{"formula": "B(OH)3", "sg": "Cc, #9", "xc": "ML-DFT-r2SCAN", "predicted dE_g^dir/d ln V [eV]": -4.1}